Estimates, from a fitted model

# ML-estimated Debye temperature Θ_D [K]; ML-estimated thermal conductivity [W m⁻¹ K⁻¹]
PScSi 551, 22.8
SrAl0.35GeGa0.65 276, 11.2
ErZrIn5 236, 35.6
Cu3NaO12Ta4 426, 2.01
GeSe4SrTl2 154, 0.431
GaS3Si 273, 2.85
Sc3N (scandium nitride) 468, 12.4
V0.6Ta0.43Se2 (vanadium tantalum selenide) 205, 2.96
TmGe2Rh2 [I4/mmm] 311, 18.4
HfPt2Zn 207, 21.1
Pt0.66Rh0.34 314, 84
AsBrO 171, 1.82
DyFe2P2 (dysprosium iron phosphide) 411, 11.2
C4FI4O6V 167, 1.71
YbAgCl4 (ytterbium silver chloride) 165, 0.79
Zn0.66Cd0.34Te (zinc cadmium telluride) 196, 2.65
Cr3Pt7 intermetallic 314, 23.0
Ru0.79V1.21 447, 19.3
BaRh4S8 (barium rhodium sulfide) 349, 2.77
Ru0.95Ir0.05Se2 (ruthenium iridium selenide) 393, 8.7
Cu0.87Ni0.13 359, 208
TbIrO [P-62m] 295, 11.4
SrCe2As2 (strontium cerium arsenide) 228, 2.26
GdPd4P12 (gadolinium palladium phosphide) [Im-3, no. 204] 395, 5.3